Calculated results with some random noise added

crystal & case & functional & remark & result \\
\hline
m-zirconium(IV) oxide & Al–H defect pair (Al$_{\mathrm{Zr}}$–H$_{\mathrm{i}}$) & approximate HSE06 & - & E$_{bind}$ (Al$_{\mathrm{Zr}}^{0}$ + H$_{\mathrm{i}}^{+}$ ⇌ (Al$_{\mathrm{Zr}}$–H$_{\mathrm{i}}$)$^{+}$, positive means attraction) 0.38 eV \\
m-hafnium(IV) oxide & S–W defect pair (S$_{\mathrm{O}}$–W$_{\mathrm{Hf}}$) & approximate HSE06 & S_O–W_Hf(+8) may not be converged; the host may rearrange around S_O–W_Hf(+8); the host may rearrange around S_O(+6); S_O(+6) may not be converged; a level of S_O–W_Hf may be missing & E$_{bind}$ (S$_{\mathrm{O}}^{6+}$ + W$_{\mathrm{Hf}}^{2+}$ ⇌ (S$_{\mathrm{O}}$–W$_{\mathrm{Hf}}$)$^{8+}$, positive means attraction) -2.07 eV \\